Calculated results with some random noise added

We ran approximate HSE06 on Zn occupying one Ga site in the first coordination shell of substitutional Cu on the Ga site in zinc-blende GaAs and found that its ε(-1/-2) above the valence band maximum is 0.35 eV.
When one Ti atom in place of a host Hf atom as a nearest neighbour of one Sr atom in place of a host Hf atom in polar orthorhombic HfO2 is calculated with approximate HSE06, the (-2/-3) level measured from the valence band maximum is 4.1 eV.